Surrogate-model predictions for known or invented materials (not calculations)

With ML-DD-RSH-CAM, we obtain for the point defect In_Mn in HgMnGa4S8 (P-4, #81) (remark: further charges may be stable) a transition level above valence band (+1/0) of 3.09 eV.
Calculations on the point defect Li_Ba in Ba6GaN5 (P6_3/mcm, #193) with ML-DD-RSH-CAM (remark: further charges may be stable) yield a transition level above valence band (0/-1) of 0.64 eV.
Calculations on amorphous magnesium silicon tantalum titanium oxynitride (Si/(Mg+Si+Ta+Ti) = 0.32, Ta/(Mg+Si+Ta+Ti) = 0.27, Ti/(Mg+Si+Ta+Ti) = 0.06, N/(N+O) = 0.4) with ML-HSE06 (remark: a learned potential made the glass) yield a predicted gap with tail states of 3.43 eV.
With ML-r2SCAN+rVV10, we obtain for a-Al0.82La0.18O1.5 (remark: a learned potential made the glass) a formation energy of -3.35 eV/atom.